Estimated by a model fitted to DFT

compound & method & remark & work of separation [J/m²] \\
\hline
C15 MgCu2(100)/rock-salt CdO(100) interface & ML-r2SCAN+rVV10 & this method failed a lab check: work of separation & 1.79 \\
Be(0001) on a WC-ended W2C(110) substrate & ML-r2SCAN+rVV10 & this method has passed no lab check, and failed one on pairs that react & 3.75 \\
hexagonal ZrNi3(0001)/grossite CaAl4O7(100) interface & ML-r2SCAN+rVV10 & this method failed a lab check: work of separation & 1.38 \\
monoclinic MoO2(10-1)/monoclinic NbSb2(10-1) interface & ML-r2SCAN+rVV10 & - & 1.08 \\
cubic InSb(100)/cubic CsH(110) interface & ML-r2SCAN+rVV10 & - & 0.67 \\
NaTl-type LiGa(100)/β′-NbRu(101) interface & ML-r2SCAN+rVV10 & - & 2.81 \\
tetragonal W5Si3(110)/trigonal Ho2O2Se(0001) interface & ML-r2SCAN+rVV10 & this method failed a lab check: work of separation & 1.86 \\
Pm-3n W(100) on P6/mmm YGa2(0001) & ML-r2SCAN+rVV10 & - & 3.53 \\
orthorhombic antiperovskite Sr3SiO(100)/cubic SiGe(110) interface & ML-r2SCAN+rVV10 & - & 1.48 \\
cubic Nb3Pt(111)/hexagonal CuS(0001) interface & ML-r2SCAN+rVV10 & - & 4.29 \\
P63/mcm Hf5Si3(10-10) on Pm-3m KNiF3(100) & ML-r2SCAN+rVV10 & this method failed a lab check: work of separation & 1.49 \\
La(001) on a CaSnO3(001) substrate & ML-r2SCAN+rVV10 & this method failed a lab check: a work of adhesion's change between two substrates & 3.19 \\
P63/mmc Ti3Al(0001) on Cm ScAl3N4(010) [wurtzite (11-20)] & ML-r2SCAN+rVV10 & this method failed a lab check: work of separation & 2.57 \\
rhombohedral Ni3C(10-14)/tetragonal CdSnP2(110) interface & ML-r2SCAN+rVV10 & this method failed a lab check: work of separation & 3.13 \\
hexagonal Pt2Si3(10-10)/bcc Na(100) interface & ML-r2SCAN+rVV10 & - & 1.42 \\
cubic Cu3Au(110)/orthorhombic Sr3GeO(100) interface & ML-r2SCAN+rVV10 & this method failed a lab check: work of separation & 1.73 \\
I41/amd YSi2(001) on Im-3m Ta(100) & ML-r2SCAN+rVV10 & - & 4.4 \\
P63/mmc SrCuAs(10-10) on Im-3 IrAs3(100) & ML-r2SCAN+rVV10 & - & 1.29 \\
Au(111) on Ti-ended Ti5Si3(0001) (Mn5Si3 structure) & ML-r2SCAN+rVV10 & this method has passed no lab check, and failed one on pairs that react & 3.33 \\
P63/mmc Mo2GaC(0001) on Cmcm Nb2B3(010) & ML-r2SCAN+rVV10 & - & 4.6 \\
rock-salt NdTe(100)/rhombohedral SnSb2Te4(0001) interface & ML-r2SCAN+rVV10 & this method failed a lab check: work of separation & 0.63 \\
fcc Ni(110)/rhombohedral IrF3(0001) interface & ML-r2SCAN+rVV10 & this method failed a lab check: work of separation & 2.79 \\
trigonal CaMg2As2(10-11)/rhombohedral Cs2O(10-14) interface & ML-r2SCAN+rVV10 & - & 1.15 \\
cubic YZn(110)/orthorhombic PbCl2(001) interface & ML-r2SCAN+rVV10 & this method failed a lab check: work of separation & 1.31 \\
Ce(111) on a LiGaO2(100) substrate & ML-r2SCAN+rVV10 & this method failed a lab check: a work of adhesion's change between two substrates & 2.38 \\
orthorhombic ScGe(001)/cubic PbSe(110) interface & ML-r2SCAN+rVV10 & this method failed a lab check: work of separation & 1.03 \\
monoclinic MoO2(010)/tetragonal NbTe4(111) interface & ML-r2SCAN+rVV10 & - & 0.59 \\
tetragonal Zr2Si(211)/cubic CsPbF3(110) interface & ML-r2SCAN+rVV10 & this method failed a lab check: work of separation & 1.18 \\
orthorhombic Pt2Ge3(100)/orthorhombic Nb3B4(001) interface & ML-r2SCAN+rVV10 & - & 4.29 \\
Co(0001) on a LiTaO3(10−10) substrate & ML-r2SCAN+rVV10 & this method failed a lab check: a work of adhesion's change between two substrates & 1.38 \\
Mo(110) on Al2O3(11−20) (corundum structure) & ML-r2SCAN+rVV10 & this method failed a lab check: a work of adhesion's change between two substrates & 2.11 \\
R-3m PtTe(0001) on Fm-3m PrH2(110) & ML-r2SCAN+rVV10 & - & 1.18 \\